Learned estimates of DFT results for real and hypothetical materials

[ML-r2SCAN+SOC] CsErZnSe3 (Cmcm, #63): coefficient α of the linear-in-k spin splitting in the conduction band = 0.000 eV Å
[ML-DFT (r2SCAN)] CuHfF6 (P-1, #2): F_vib(50 K) = 49 meV/atom
[ML-DFT (r2SCAN)] Sc4Fe2Rh5 (P2/m): 44 component of the elastic stiffness tensor in Voigt notation = 62 GPa
[ML-r2SCAN+U] Mn2SiO5 (Fddd, #70): average phonon frequency = 446 cm^-1
[ML-DFT (r2SCAN)] Hf10Sn7 (P-31m, #162): imaginary part of the interband dielectric function at 0.5 eV = 55
[ML-r2SCAN+rVV10] Sr4UC2N2 (C2/m, #12): V/N = 23 A^3/atom
[ML-DFT (r2SCAN)] Ni3Zn4Ga2 (C2/m, #12): resistivity scaling figure of merit ρλ for the best axis = 9 ×10⁻¹⁶ Ω m²
[ML-r2SCAN+rVV10 with HSE06 band edges] cubic RbI(110)/trigonal SrZn2As2(0001): electron barrier from SrZn2As2 into RbI = 1.1 eV